Estimates, from a fitted model

RT ML-estimated formation enthalpy of FeZn3K5F14: -2.80 eV/atom

TlSe4Br — ML-estimated formation enthalpy: -0.27 eV/at.